All values below are estimates from a machine-learned model of what the named method would give, not calculations or measurements. Some random noise has been added.

Estimated bulk-to-interface transfer energy (dopant energy at the best interface site minus that in the semiconductor) for chlorine at an interstitial site at the interface of Ti2Cu3 on Si(110) (remark: an idealized interface) (ML-estimated r²SCAN): -3.6 eV.
Here the incremental interstitial binding energy for one tantalum atom in an interstitial position held at the vacancy-dopant cluster CV in diamond-cubic Ge (Fd-3m) (remark: all defects neutral) is given by ML-estimated HSE as 5.0 eV.
Note that the ML-estimated r²SCAN relaxed work of adhesion for the Cu3Au(111)/Ni2Si(101) junction incorporating boron at 0.12 monolayer coverage (remark: not checked against measurements) is 2.63 J m⁻².
For the complex binding energy (> 0 is attractive) for neutral pair from neutral constituents of an interstitial Mn atom next to Fe substituting for Si in β-silicon nitride (P6_3/m), ML-estimated HSE yields 5.0 eV.
ML-estimated HSE puts the binding energy of the complex (neutral pair from neutral constituents, positive means attraction) for a Re–Na defect pair (Re_Zr–Na_i) in baddeleyite (ZrO2) at 4.11 eV.
For the Cu(111)/RuO2(110) stack with 2.6e14 atoms/cm² of silicon between the layers (remark: this method has passed no lab check, and failed one on pairs that react), the work of separation at the ML-estimated r2SCAN+rVV10 level of theory is 2.1 J m⁻².
Checked the ML-estimated r2SCAN+rVV10 work of separation (relaxed, with the impurity staying on whichever surface gives the lower energy) for the Ir(001)/LiYF4(112) stack with sulfur impurities at 1.1e15 cm⁻² between the layers (remark: this method failed a lab check: a work of adhesion's change between two substrates) and got about 0.56 J m⁻².
In ML-estimated HSE, the binding energy of the complex (neutral pair from neutral constituents, > 0 is attractive) associated with a nearest-neighbor Mn_i–Re_Sr pair in tetragonal SrTiO3 (I4/mcm) is 4.0 eV.
The ML-estimated r²SCAN value of the best-site segregation energy for an extra titanium atom between lattice sites in the interfacial region of HfO1.22N0.52/SiGe(001) (remark: an idealized interface; a learned potential made the glass) is -2.4 eV.
